A fitted model's guesses for known or invented materials:

Compound & Method & Remark & Result \\
\hline
Hg0.5Zn0.1875Mg0.3125Se/In0.1875Ga0.8125As0.1875Sb0.8125 grown on CdSe0.8125Te0.1875(110) & ML-HSE06 with spin–orbit coupling & this method failed a lab check & ΔEc (In0.1875Ga0.8125As0.1875Sb0.8125 relative to Hg0.5Zn0.1875Mg0.3125Se) 0.47 eV \\
Al0.0625In0.9375P/GaSb grown on GaSb(001) & ML-HSE06 with spin–orbit coupling & this method failed a lab check & ΔEc (GaSb relative to In0.9375Al0.0625P) 0.39 eV \\
AlP/Ga0.8125Al0.1875P grown on In0.875Ga0.125As(001) & ML-HSE06 with spin–orbit coupling & this method failed a lab check & ΔEc (Al0.1875Ga0.8125P relative to AlP) 0.02 eV \\
InP/In0.4375Al0.375Ga0.1875As grown on InP(110) & ML-HSE06 with spin–orbit coupling & this method failed a lab check & ΔEc (In0.4375Al0.375Ga0.1875As relative to InP) 0.06 eV \\
In0.25Ga0.75As0.25Sb0.75/In0.875Ga0.125As on GaAs0.125Sb0.875(001) & ML-HSE06 with spin–orbit coupling & this method failed a lab check & ΔEc (In0.875Ga0.125As relative to In0.25Ga0.75As0.25Sb0.75) -0.57 eV \\
Ge0.875Si0.125/Ge0.25Si0.75 grown on Si0.5Ge0.5(001) & ML-HSE06 with spin–orbit coupling & this method failed a lab check & ΔEc (Si0.75Ge0.25 relative to Si0.125Ge0.875) -0.44 eV \\
CdTe/In0.0625Al0.9375As0.5625Sb0.4375 grown on CdTe(110) & ML-HSE06 with spin–orbit coupling & this method failed a lab check & ΔEc (In0.0625Al0.9375As0.5625Sb0.4375 relative to CdTe) -0.23 eV \\
Ge0.125Si0.875/AlP0.25As0.75 grown on GaAs0.5625P0.4375(001) & ML-HSE06 with spin–orbit coupling & this method failed a lab check & ΔEc (AlAs0.75P0.25 relative to Si0.875Ge0.125) 0.30 eV \\
Ge0.5Si0.5/Ge0.375Si0.625 grown on Si0.5Ge0.5(110) & ML-HSE06 with spin–orbit coupling & this method failed a lab check & ΔEc (Si0.625Ge0.375 relative to Si0.5Ge0.5) -0.08 eV \\
Al0.0625Ga0.9375As/In0.75Al0.25As0.5P0.5 on InP(001) & ML-HSE06 with spin–orbit coupling & this method failed a lab check & ΔEc (In0.75Al0.25As0.5P0.5 relative to Al0.0625Ga0.9375As) 0.15 eV \\
Ga0.875Al0.125Sb/MgSe grown on GaSb(001) & ML-HSE06 with spin–orbit coupling & this method failed a lab check & ΔEc (MgSe relative to Al0.125Ga0.875Sb) 0.20 eV \\
In0.25Al0.75As0.3125P0.6875/CdTe0.0625S0.9375 grown on In0.9375Ga0.0625As(001) & ML-HSE06 with spin–orbit coupling & this method failed a lab check & ΔEc (CdS0.9375Te0.0625 relative to In0.25Al0.75As0.3125P0.6875) -0.46 eV \\
Si0.1875Ge0.8125/GaAs0.375P0.4375Sb0.1875 on Si0.5Ge0.5(110) & ML-HSE06 with spin–orbit coupling & this method failed a lab check & ΔEc (GaAs0.375P0.4375Sb0.1875 relative to Si0.1875Ge0.8125) 0.21 eV \\
Ga0.3125Al0.6875As/Al0.5In0.5P grown on GaAs0.25P0.75(001) & ML-HSE06 with spin–orbit coupling & this method failed a lab check & ΔEc (In0.5Al0.5P relative to Al0.6875Ga0.3125As) -0.12 eV \\
Al0.1875In0.8125As/Al0.125In0.875P grown on InP(001) & ML-HSE06 with spin–orbit coupling & this method failed a lab check & ΔEc (In0.875Al0.125P relative to In0.8125Al0.1875As) 0.37 eV \\
Si0.15625Ge0.78125As0.0625/Sn0.09375Si0.90625 grown on GaAs(110) & ML-HSE06 with spin–orbit coupling & this method failed a lab check & ΔEc (Si0.90625Sn0.09375 relative to Si0.15625Ge0.78125As0.0625) -0.33 eV \\
AlP/Al0.6875Ga0.3125As0.1875P0.8125 grown on Zn0.125Cd0.875Se(001) & ML-HSE06 with spin–orbit coupling & this method failed a lab check & ΔEc (Al0.6875Ga0.3125As0.1875P0.8125 relative to AlP) 0.11 eV \\
MgSe0.625S0.375/Al0.5625In0.4375As grown on InP(001) & ML-HSE06 with spin–orbit coupling & this method failed a lab check & ΔEc (In0.4375Al0.5625As relative to MgS0.375Se0.625) -0.38 eV \\
In0.625Ga0.375As0.125P0.875/AlSb0.625As0.375 grown on AlAs(001) & ML-HSE06 with spin–orbit coupling & this method failed a lab check & ΔEc (AlAs0.375Sb0.625 relative to In0.625Ga0.375As0.125P0.875) 0.11 eV \\
In0.375Al0.375Ga0.25As/Al0.3125In0.6875P grown on AlSb(001) & ML-HSE06 with spin–orbit coupling & this method failed a lab check & ΔEc (In0.6875Al0.3125P relative to In0.375Al0.375Ga0.25As) 0.33 eV \\
Al0.6875In0.3125N/Ga0.75Al0.25N grown on InN(0001) & ML-HSE06 with spin–orbit coupling & this method failed a lab check & ΔEc (Al0.25Ga0.75N relative to In0.3125Al0.6875N) 0.10 eV \\
In0.0625Al0.9375As0.8125P0.1875/Ga0.75Al0.25As grown on GaP0.875Sb0.125(110) & ML-HSE06 with spin–orbit coupling & this method failed a lab check & ΔEc (Al0.25Ga0.75As relative to In0.0625Al0.9375As0.8125P0.1875) 0.39 eV \\
Mg0.625Cd0.375S/Al0.3125In0.6875P grown on GaAs(001) & ML-HSE06 with spin–orbit coupling & this method failed a lab check & ΔEc (In0.6875Al0.3125P relative to Cd0.375Mg0.625S) 0.24 eV \\
GaP0.25As0.75/AlP0.875As0.125 grown on GaAs(001) & ML-HSE06 with spin–orbit coupling & this method failed a lab check & ΔEc (AlAs0.125P0.875 relative to GaAs0.75P0.25) -0.43 eV \\
In0.25Ga0.75As0.8125Sb0.1875/ZnTe0.75Se0.25 grown on InP(001) & ML-HSE06 with spin–orbit coupling & this method failed a lab check & ΔEc (ZnSe0.25Te0.75 relative to In0.25Ga0.75As0.8125Sb0.1875) 0.95 eV \\
GaSb/AlSb0.75As0.25 grown on InAs(001) & ML-HSE06 with spin–orbit coupling & this method failed a lab check & ΔEc (AlAs0.25Sb0.75 relative to GaSb) 0.25 eV \\
Cd0.5625Zn0.4375Se/Hg0.1875Cd0.0625Mg0.75Se grown on InP(001) & ML-HSE06 with spin–orbit coupling & this method failed a lab check & ΔEc (Hg0.1875Cd0.0625Mg0.75Se relative to Zn0.4375Cd0.5625Se) 0.24 eV \\
In0.3125Al0.6875As0.75Sb0.25/Al0.625Ga0.375As0.4375Sb0.5625 on InP(001) & ML-HSE06 with spin–orbit coupling & this method failed a lab check & ΔEc (Al0.625Ga0.375As0.4375Sb0.5625 relative to In0.3125Al0.6875As0.75Sb0.25) 0.24 eV \\
Al0.6875Ga0.3125P0.8125Sb0.1875/Zn0.25Cd0.625Mg0.125S grown on Ge(110) & ML-HSE06 with spin–orbit coupling & this method failed a lab check & ΔEc (Zn0.25Cd0.625Mg0.125S relative to Al0.6875Ga0.3125P0.8125Sb0.1875) -0.51 eV \\
In0.75Al0.1875Ga0.0625As0.5P0.5/In0.1875Ga0.8125As0.5625P0.4375 grown on GaAs(001) & ML-HSE06 with spin–orbit coupling & this method failed a lab check & ΔEc (In0.1875Ga0.8125As0.5625P0.4375 relative to In0.75Al0.1875Ga0.0625As0.5P0.5) 0.16 eV \\
In0.125Al0.6875Ga0.1875P/GaP0.0625As0.9375 grown on InP(001) & ML-HSE06 with spin–orbit coupling & this method failed a lab check & ΔEc (GaAs0.9375P0.0625 relative to In0.125Al0.6875Ga0.1875P) -0.14 eV \\
Al0.3125Ga0.6875P0.6875Sb0.3125/Al0.0625Ga0.9375As0.5Sb0.5 grown on GaAs(001) & ML-HSE06 with spin–orbit coupling & this method failed a lab check & ΔEc (Al0.0625Ga0.9375As0.5Sb0.5 relative to Al0.3125Ga0.6875P0.6875Sb0.3125) 0.00 eV \\